WLa2O6 [#119] / ML-r²SCAN+U (remark: without LO-TO splitting) / highest optical phonon frequency at Γ: 915 cm-1
ScGaHfO5 [P-1] / ML-r2SCAN (remark: without LO-TO splitting) / highest optical phonon frequency at Γ: 789 cm-1
Mg2O3 [P-1] / ML-r²SCAN+rVV10 (remark: without LO-TO splitting) / highest optical phonon frequency at Γ: 910 cm-1
Ca4As3 [#55] / ML-r2SCAN (remark: without LO-TO splitting) / highest optical phonon frequency at Γ: 261 cm-1